- SrNi2BiGa2 [No. 164]: ML-r2SCAN meta-GGA imaginary permittivity ε″ at 633 nm 15